# Surrogate-model predictions for known or invented materials

According to ML-r²SCAN, amorphous Sc₇₄B₂₆ alloy (remark: a learned potential made the glass; the modulus is about 15% above a fully relaxed glass's) has a Young's modulus of 69 GPa.

At the ML-r²SCAN+rVV10 level, a-Si₁₆C₆₉N₁₂H₃ (ρ = 2.328 g/cm³) (remark: a learned potential made the glass) shows a Young's modulus of 207 GPa.

According to ML-r²SCAN+rVV10, amorphous Hf35Sc23La22Al20 oxynitride with 40% N (remark: a learned potential made the glass) has a Young's modulus of 126 GPa.

At the ML-r²SCAN+rVV10 level, a-Ge₃₄In₂₀S₃₃Te₁₃ (remark: a learned potential made the glass) shows a Young's modulus of 38.1 GPa.

According to ML-r²SCAN+rVV10, amorphous 41.5Ta₂O₅-21.1Al₂O₃-37.4ZrO₂ (mol%) (remark: a learned potential made the glass) has a Young's modulus of 110 GPa.

At the ML-r²SCAN+rVV10 level, a-As₃₉Ge₂₄Te₃₇ (remark: a learned potential made the glass) shows a Young's modulus of 25.5 GPa.

According to ML-r²SCAN+rVV10, amorphous 79.5HfO₂-20.5Nb₂O₅ (mol%) (remark: a learned potential made the glass) has a Young's modulus of 122 GPa.

At the ML-r²SCAN+rVV10 level, amorphous La66Si34 oxide (remark: a learned potential made the glass) shows a Young's modulus of 78 GPa.

At the ML-r²SCAN+rVV10 level, amorphous 48.1Bi₂O₃-41.5PbO-10.4TeO₂ (mol%) (remark: a learned potential made the glass) shows a Young's modulus of 32.3 GPa.

According to ML-r²SCAN+rVV10, amorphous Nb89Ge11 oxide (remark: a learned potential made the glass) has a Young's modulus of 63 GPa.

According to ML-r²SCAN+rVV10, amorphous 67HfO₂-33ZrO₂ (mol%) (remark: a learned potential made the glass) has a Young's modulus of 147 GPa.

According to ML-r²SCAN+rVV10, amorphous Si83Pd17 oxynitride with 16% N (remark: a learned potential made the glass) has a Young's modulus of 84 GPa.